| crystal | symmetry | functional | remark | result |
|---|---|---|---|---|
| Ag3 Bi1 O9 Pd3 Sb2 | P21 | ML-DFT (r2SCAN) | - | electron band mass 1.16 m₀ |
| amorphous Ge55Si45 oxynitride with 23% N | - | ML-r2SCAN+rVV10 | a learned potential made the glass | Young modulus 80 GPa |